ML-r2SCAN predicts that Bi₂Mg₂LuLa₃ (P2/m, monoclinic) has a resistivity times mean free path along best axis of 30.0 ×10⁻¹⁶ Ω m².